| Formula | Symmetry | System | Method | Remark | Result |
|---|---|---|---|---|---|
| Fm-3m Co(100) on I-42m Cu2CdGeSe4(001) | - | - | ML-r2SCAN+rVV10 with HSE06 band edges | this method failed a lab check | electron barrier 0.3 eV |
| LiY2CuSe4 | P2/m | - | ML-rev-vdW-DF2 | - | energy of formation -1.5 eV/atom |
| CsTe4Se2 | P1 | - | ML-r2SCAN+rVV10 | - | mean lattice thermal conductivity with one isotope of each element at 300 K by the Boltzmann equation in r2SCAN 0.28 W/(m K) |
| Pb2HfS4(101) surface | Pbam | - | ML-r2SCAN+rVV10 | - | ionization energy 5.1 eV |
| Zr4MgC | C2/m | - | ML-r2SCAN meta-GGA | - | shear modulus 43 GPa |
| amorphous Sn35Ga27Si25In13 oxide | - | - | ML-r2SCAN+rVV10 | a learned potential made the glass | density 5.2 g/cm³ |
| ScGe/4H-SiC(0001) | - | - | ML-r2SCAN with HSE06 band edges | this method failed a lab check | electron barrier 1.2 eV |
| barium orthosilicate (Ba2SiO4) | P2_1/c | K substituting for Ba (K_Ba) | ML-r2SCAN with HSE06 band edges | further charges may be stable | transition level above valence band (0/-1) 1.2 eV |
| W | Pm-3n | dilute Rh solute | ML-r2SCAN meta-GGA | - | heat of solution from its element 0.0 eV |
| copper (Cu) | - | isolated Hf solute atom | ML-r2SCAN meta-GGA | - | heat of solution from its element 0.6 eV |
| Hf2Cu/H-terminated diamond(001) | - | - | ML-r2SCAN meta-GGA | - | interface energy 2.0 J/m² |
| a-In23Ge7Se70 | - | - | ML-r2SCAN+rVV10 | a learned potential made the glass | formation energy -0.3 eV/atom |
| CuGa2/AlP(001) | - | - | ML-r2SCAN meta-GGA | - | interface energy 0.8 J/m² |
| VN(100)–1L-TiS3 interface | - | - | ML-r2SCAN+rVV10 with HSE06 band edges | this method failed a lab check | electron barrier 0.1 eV |
| Sr3Ti3O8 | Pmma | O diffusion via vacancies, path: the easiest | ML-r2SCAN on a learned potential's paths | - | migration barrier 1.0 eV |
| K3LiCe2S6 | C2/m | - | ML-r2SCAN+rVV10 | - | hole mass 4 m_e |
| a-B0.7Si0.3ON0.43 in contact with GaN | - | - | ML-r2SCAN with hybrid band edges | a learned potential made the glass; this method failed a lab check | electron barrier 4.1 eV |
| KBa3Hf2Nb2O12 | P-4m2 | - | ML-r2SCAN meta-GGA | - | predicted band gap 0.0 eV |
| PdVSe5 | Cmcm | - | ML-r2SCAN+rVV10 | - | energy of formation -0.5 eV/atom |
| Al2GeTe(120) surface | Pna2_1 | - | ML-r2SCAN+rVV10 | - | ionization energy 5.0 eV |
| ZnS1−xTex (x = 0.25)/In0.25Al0.75As0.375P0.625 (substrate: Ge(110)) | - | - | ML-HSE06 + spin-orbit coupling | this method failed a lab check | electron barrier from the first layer into the second 0.1 eV |
| crystalline Au3Cu on amorphous ZrO2 with 7 O/nm² between them | - | - | ML-r2SCAN meta-GGA | a learned potential made the glass; this method failed a lab check | effective work function 6.2 eV |
| amorphous 38.9Ga2O3·56.9MgO·4.2SiO2 | - | - | ML-r2SCAN with HSE06's shift | a learned potential made the glass; this method failed a lab check | predicted Tauc gap 3.6 eV |
| amorphous Ge26Ga12Se62 | - | - | ML-r2SCAN meta-GGA | a learned potential made the glass | static dielectric constant 11 |
| monolayer ZrNCl on TaSe2 | - | - | ML-r2SCAN+rVV10 | - | unrelaxed work of separation 0.2 J/m² |
| strontium aluminate (SrAl2O4) | R-3m | - | ML-r2SCAN meta-GGA | - | shear modulus 33 GPa |
| Hf2Fe7 | Fmmm | - | ML-r2SCAN meta-GGA | - | plasma frequency 3.5 eV |
| Ge3P4 | I-42m | - | ML-r2SCAN meta-GGA | - | electronic permittivity by r2SCAN 14 |
| Ca4Ag(401) surface | C2/m | - | ML-r2SCAN meta-GGA | - | work function 2.8 eV |
| Ba8NiMn2 | C2/m | - | ML-r2SCAN+rVV10 | - | predicted band gap 0.0 eV |
| amorphous 48.1Al2O3·37TiO2·14.8MgO | - | - | ML-r2SCAN+rVV10 | a learned potential made the glass | density 3.4 g/cm³ |
| Zr2AuO | P4/mbm | - | ML-r2SCAN meta-GGA | - | mean linear thermal expansion at 300 K 9 ppm/K |